Machine-learning estimates, not calculations

estimated HSE06 run on HfSiO4 [I41/amd], zirconium substituting for silicon next to a chlorine atom at an interstitial site (remark: shallow levels aren't counted) finished: E(+1/0) − E_VBM = 3.27 eV
surrogate HSE06 run on wurtzite AlN, Zr_Al substitutional defect with substitutional In on the Al site as its nearest neighbour (remark: shallow levels aren't counted) finished: energy of the +1/0 transition above the valence band top = 4.49 eV
surrogate HSE06 run on wurtzite GaN [P63mc], nearest-neighbor pair of interstitial N and Y in place of one Ga atom (remark: shallow levels aren't counted) finished: position of the 0/-1 level above the VBM = 2.41 eV
ML-predicted HSE06 run on α-Al2O3, beryllium substituting for aluminum paired with magnesium on the aluminum site (remark: shallow levels aren't counted) finished: position of the +1/0 level above the VBM = 0.69 eV
estimated HSE06 run on zincite (ZnO), C_O substitutional defect next to a single Be atom replacing Zn (remark: shallow levels aren't counted) finished: transition level above valence band (+1/0) = 1.22 eV
estimated HSE06 run on HfZrO4 [Pc], Ge on the Zr sublattice immediately neighbouring a single Ti atom replacing Hf, an ordered alloy (remark: shallow levels aren't counted) finished: transition level above valence band (-3/-4) = 5.35 eV
ML-predicted HSE06 run on 4H-SiC, nearest-neighbor pair of an extra, interstitial Cl atom and Ga at a Si site (remark: shallow levels aren't counted) finished: transition level above valence band (0/-2) = 2.88 eV
ML-estimated HSE06 hybrid DFT run on hexagonal La₂O₃ [No. 164], Zr at the La position next to a vanadium interstitial defect (remark: shallow levels aren't counted) finished: (+2/+3) level relative to the valence band maximum = 3.15 eV
surrogate HSE06 run on rutile GeO2 [P42/mnm], B_Ge-Y_Ge pair (remark: shallow levels aren't counted) finished: transition level above valence band (0/-1) = 1.03 eV
estimated HSE06 run on 2H-WSe2 [P63/mmc], nearest-neighbor pair of N replacing a Se atom and Be on the W site (remark: shallow levels aren't counted) finished: location of ε(-2/-3) above the valence band edge = 1.16 eV
estimated HSE06 run on litharge-type SnO, Sb on Sn's site next to interstitial Cr (remark: shallow levels aren't counted) finished: +3/+2 charge-state transition energy above the VBM = 0.19 eV
ML-predicted HSE06 run on rhombohedral LaAlO3, Ba on Al's site next to Li on Al's site (remark: shallow levels aren't counted) finished: transition level above valence band (-2/-3) = 1.8 eV